Output of a DFT surrogate for real and hypothetical materials (not simulated directly):

formula  space group  method  absolute infrared intensity of the most intense band [km/mol]
NaAlTeS  Pna2_1  ML-r²SCAN+rVV10 and r²SCAN  307
Ni(SH)2  P-3m1  ML-r²SCAN+U+rVV10 and HSE06  321
MgZr3CoPt3O12  P2_1/c  ML-r²SCAN+U and HSE06  2510
V11CrCo2O30  C2/c  ML-r2SCAN meta-GGA  8160
Li2NiInF7  Pnma  ML-r²SCAN+U and HSE06  397
Cs2P2S6  Fdd2  ML-r²SCAN+rVV10 and r²SCAN  511
Sr2B2O5  P212121  ML-r2SCAN meta-GGA  1374
BeSnN2  I-42d  ML-r2SCAN meta-GGA  1690